{"compound": "CaSnTeO₆", "space_group": "P312", "method": "ML-r²SCAN", "remark": "without LO-TO splitting", "top zone-centre optical mode [cm⁻¹]": 686}
{"compound": "barium iron molybdenum oxide (Ba₃FeMoO₇)", "space_group": "I4mm", "method": "ML-r²SCAN+U", "remark": "without LO-TO splitting", "top zone-centre optical mode [cm⁻¹]": 706}